Estimates for ideal, clean interfaces

Calculations on L12 HfIr3(111) with a hexagonal Pd2Si(0001) overlayer with ML-r2SCAN+rVV10 yield a work of interfacial separation of 3.95 J/m2. Calculations on P63/mcm Hf5Ge3(10-10) on P-421c Pd4Se(110) with ML-r2SCAN+rVV10 yield a work of interfacial separation of 4.84 J/m2. With ML-r2SCAN+rVV10, we obtain for orthorhombic TlAgTe(001) with a rhombohedral Ti2O3(0001) overlayer (remark: this method failed a lab check: work of separation) a work of interfacial separation of 1.45 J/m2. Calculations on rhombohedral NaTmS2(10-14) with a hexagonal WSe2(0001) overlayer with ML-r2SCAN+rVV10 yield a work of interfacial separation of 0.33 J/m2. Calculations on Pm-3m HoRh(110) on P2/c ScTaO4(010) with ML-r2SCAN+rVV10 (remark: this method failed a lab check: work of separation) yield a work of interfacial separation of 1.66 J/m2. Calculations on bcc Li(100) with a tetragonal TaMoN(001) overlayer with ML-r2SCAN+rVV10 yield a work of interfacial separation of 1.55 J/m2. With ML-r2SCAN+rVV10, we obtain for B2 YAg(111) with a cubic Co2MnSi(111) overlayer a work of interfacial separation of 3.4 J/m2. With ML-r2SCAN+rVV10, we obtain for hexagonal MgTe(10-10) with a tetragonal CrO2(100) overlayer (remark: this method failed a lab check: work of separation) a work of interfacial separation of 0.89 J/m2.